Machine-learning estimates, not calculations

2H-WSe2 (P63/mmc), extra F atom between lattice sites in the first coordination shell of the Mg-on-W substitution / surrogate HSE06 / binding energy of the neutral pair 0.93 eV
monoclinic HfO2 (P21/c), Ca on Hf's site next to interstitial Cr / ML-predicted HSE06 / binding energy of the complex formed via Ca_Hf(-2) + Cr_i(-1) → Ca_Hf–Cr_i(-3) -0.11 eV
α-Al2O3, Ca on Al's site next to Sn on Al's site / estimated HSE06 / binding energy associated with Ca_Al(0) + Sn_Al(+1) → Ca_Al–Sn_Al(+1) 0.29 eV
4H-SiC (P63mc), complex of fluorine substituting for carbon and magnesium at a silicon site / surrogate HSE06 / energy released by the reaction F_C(+1) + Mg_Si(-1) → F_C–Mg_Si(0) 3.57 eV
silicon, single Pt atom replacing Si with a single Pd atom replacing Si as its nearest neighbour / surrogate HSE06 / binding energy associated with Pd_Si(0) + Pt_Si(0) → Pd_Si–Pt_Si(0) 1.22 eV
diamond-cubic Ge (Fd-3m), chromium atom at an interstitial site beside lutetium replacing a germanium atom / ML-predicted HSE06 / Fermi-level-dependent binding energy at mid-gap 0.79 eV
beta-Ga2O3, nearest-neighbour pair of Fe occupying one Ga site and substitutional C on the Ga site / estimated HSE06 / energy released by the reaction C_Ga(+1) + Fe_Ga(+1) → C_Ga–Fe_Ga(+2) 0.18 eV
2H-MoS2 (P63/mmc), B_Mo-N_S complex / ML-estimated HSE06 / binding energy evaluated at the conduction band's bottom -1.08 eV
anatase TiO2 (I41/amd), complex of a chlorine interstitial and a cobalt interstitial / ML-estimated HSE06 / binding energy for all-neutral constituents 0.66 eV
HfZrO4 (Pc), Cu_Hf-Si_Hf complex, an ordered alloy / ML-estimated HSE06 / E_B (neutral) 1.13 eV
alpha-quartz SiO2 (P3221), vacancy left by a missing Si atom with the K interstitial as its nearest neighbour / ML-HSE06 / reaction energy gain for v_Si(0) + K_i(+1) → v_Si–K_i(+1) 1.13 eV
alpha-quartz GeO2 (P3121), Cl_O-C_i pair / ML-HSE06 / reaction energy gain for Cl_O(+1) + C_i(0) → Cl_O–C_i(+1) 0.44 eV